Sc6Rh8Ni8Si7 [Fm-3m] | ML-DFT-r2SCAN | formation energy -0.9 eV/atom
SrSc2TiO6 [R3] | ML-DFT-r2SCAN | static dielectric constant 25
SrLaGa3O7 [Cmm2], N on O's site, in the growth that favours it most | ML-r2SCAN with HSE06 band edges (remark: further charges may be stable) | formation energy with Fermi level in mid gap 2.1 eV
P63/mmc SrAgP(10-10) on P42/mnm TiO2(101) | ML-r2SCAN+rVV10 with HSE06 band edges | valence offset (film less substrate) 3.2 eV
non-crystalline Al₀.₅₅Ta₀.₃₉Si₀.₀₆O₁.₉₂ | ML-DFT-r2SCAN (remark: a learned potential made the glass) | formation energy -3.0 eV/atom
monoclinic Mg₂Ti₅V₅O₂₄ [C2/c] | ML-r2SCAN+U | predicted band gap 0.1 eV
triclinic Mg₆CrMoAs₈ [P1] | ML-r2SCAN+rVV10 | predicted band gap 0.0 eV
BaHf4Zn2PN9 [P21], Li on Zn's site | ML-r2SCAN with HSE06 band edges (remark: further charges may be stable) | transition level above valence band (0/-1) 0.5 eV
K7Hf14Cu7MoO31 [C2/c] | ML-r2SCAN+U | hole mass 4 m_e
triclinic TlZn₅V₃O₁₃ [P-1] | ML-r2SCAN+U | shear modulus 29 GPa
SnSiGe2 [P63/mmc], (10-11) surface | ML-r2SCAN+rVV10 | surface energy 1.1 J/m2
monoclinic Si₃TeSe₂S₃ [P2₁] | ML-r2SCANh | predicted band gap 3.2 eV
CaHfO₃/CaSnO₃ on a (001) Ba₀.₅Pb₀.₅Hf₀.₅Ti₀.₅O₃ substrate | an ML model of a dielectric-dependent hybrid + spin-orbit coupling (remark: this method failed a lab check) | electron barrier from the first layer into the second -2.4 eV
RhSi/CdS(000-1) interface | ML-DFT-r2SCAN | interface energy 1.4 J/m²
Ru₂P/diamond(110) interface | ML-r2SCAN with HSE06 band edges (remark: this method failed a lab check) | electron barrier 4.4 eV
monoclinic Lu₈Ti₄CoRh₃O₂₄ [Cm] | ML-DFT-HSE06 | predicted band gap 2.4 eV